Surrogate-model predictions

compound & method & remark & work of separation [J/m2] \\
\hline
Cmcm Pd3Te2(010) on P-3m1 Ho2O2Se(01-11) & estimated r2SCAN+rVV10 & this method failed a lab check: work of separation & 0.94 \\
hexagonal MoTe$_{2}$(0001)/tetragonal K$_{2}$UO$_{4}$(001) & estimated r2SCAN+rVV10 & - & 0.27 \\